Machine-learning estimates for possibly hypothetical materials

Crystal, Symmetry, System, Functional, Remark, Result
Be₂Cd₁₇Se₁₆S₃, "P1̄, #2", -, ML-HSE, -, electronic permittivity 5.95
hexagonal perovskite Ba₃MgSb₂O₉, -, Mg-site Li, ML-DD-RSH-CAM, further charges may be stable, transition level above valence band (+1/0) 1.10 eV
melt-quenched amorphous Ge₉Sb₄₇Se₄₄, -, -, ML-r²SCAN with HSE06's shift, a learned potential made the glass; this method failed a lab check, estimated Tauc gap 0.69 eV
AlP–Zn₀.₈₁₂₅Mg₀.₁₈₇₅S₀.₆₈₇₅Te₀.₃₁₂₅ heterointerface grown on AlAs(001), -, -, ML-HSE06 with spin–orbit coupling, this method failed a lab check, electron barrier from the first layer into the second 0.39 eV
Ca₂PbHfSi₂O₁₀, "P1̄, #2", "neutral O vacancy, O-rich limit", ML-r²SCAN, -, formation energy 2.01 eV
K₂RbZn₂F₇, "I4/mmm, #139", -, ML-r²SCAN, -, hole mass 2.30 m_e
MgTaO₃, "P1̄, #2", T = 300 K, ML-r²SCAN+U, -, isotopically pure lattice thermal conductivity 7.7 W/(m K)
La₅Mn₃N₈, "Pmmm, #47", -, ML-r²SCAN, -, formation energy -1.24 eV/atom